Output of a DFT surrogate for materials that may not exist (not first-principles results)

barium zinc nitride (Ba2ZnN) (P-1), (0 0 1) face | ML-BEEF-vdW, on RPBE's structures | ΔE_ads of H* (DFT, BEEF-vdW) -0.54 eV
KNa3TcO5 (C2/m) | ML-DFT (r2SCAN) | hole effective mass m_h* 19.6 m_0
monolayer ZrS3 on Tl(0001) | ML-r2SCAN+rVV10 | work per unit area to rigidly separate the interface 0.48 J m⁻²
barium cadmium iodide (Ba5Cd3I) (C2/m) | ML-DFT (r2SCAN) | ħω_p 1.50 eV
Ca2Ni2TeSe3 (C2), La_Ca | an ML model of the study of a defect (r2SCAN+rVV10, against HSE06's band edges, with one trapped carrier's self-interaction removed) (remark: further charges may be stable) | defect formation enthalpy at mid-gap E_F under the growth conditions most favourable to the defect 0.47 eV
BaTe glass (atomic ratio Ba:Te = 47:53) | ML-r2SCAN+rVV10 (remark: a learned potential made the glass) | mass density ρ_m 5.25 g cm⁻³
P-6m2 WN(10-10) on Fm-3m CaS(100) | ML-r2SCAN+rVV10 (remark: this method failed a lab check) | work of separation (WoS) 0.55 J m⁻²
interface between Co2Si and In2AsP(001) | ML-r2SCAN with HSE06 band edges (remark: this method failed a lab check) | Schottky barrier height for electrons 0.00 eV